compound; functional; remark; result
GaAs0.875P0.125/AlAs0.9375Sb0.0625 on a (001) GaAs substrate; ML-HSE06+SOC; this method failed a lab check; barrier height for holes going from GaAs0.875P0.125 to AlAs0.9375Sb0.0625 0.38 eV
In0.9375Ga0.0625As0.9375Sb0.0625/Al0.4375Ga0.5625As0.125Sb0.875 on a (001) Al0.125Ga0.875Sb substrate; ML-HSE06+SOC; this method failed a lab check; barrier height for holes going from In0.9375Ga0.0625As0.9375Sb0.0625 to Al0.4375Ga0.5625As0.125Sb0.875 -0.28 eV